Wherever a method is named below, the value is a machine-learned estimate of what it would give, not a calculation or measurement. Some random noise has been added.

Question: For the Hf$_4$CuSi$_4$/Si (001) heterointerface hosting interstitial nitrogen (remark: an idealized interface), what is the best-site segregation energy in surrogate DFT-r2SCAN? Answer: -2.4 eV.
Going by surrogate DFT-HSE06, the binding energy of the complex for neutral defects (positive if bound) for Al on Si's site next to Y on Si's site in zinc-blende SiGe (F-43m, an ordered alloy) should be about 0.75 eV.
Going by surrogate DFT-HSE06, the binding energy (positive if they attract) (between neutral defects) for the (V_{O}–Ni_{i}) defect complex in cubic scandium(III) oxide (#206) should be 2.4 eV.
Q: What is the surrogate DFT-r2SCAN dopant segregation energy (best interface site relative to the semiconductor interior, negative if the interface is preferred) for the N_i defect at the NbGe$_2$/Si (001) interface (remark: an idealized interface)? A: about -1.7 eV.
Within the surrogate DFT-HSE06 approximation, the binding energy (positive if they attract) (between neutral defects) for a complex of a substitutional fluorine impurity at the sulfur site and a substitutional fluorine impurity at the sulfur site in 2H-molybdenum disulphide (P63/mmc, #194) takes the value 0.8 eV.
If surrogate DFT-HSE06 is used for a Mn–Mn defect pair (Mn_{Si}–Mn_{i}) in Si, the resulting pair binding energy (> 0 is attractive) for neutral defects is 2.5 eV.
